These calculated values have been blurred a little, so none is exact

{"formula": "HfO2", "sg": "Pca21", "case": "Si substituting for Hf paired with substitutional Sr on the Hf sublattice", "xc": "approximate HSE06", "remark": "some electrons of Si_Hf–Sr_Hf(-4) may be the host's own", "ε(-2/-4) above the valence band maximum [eV]": 5.49}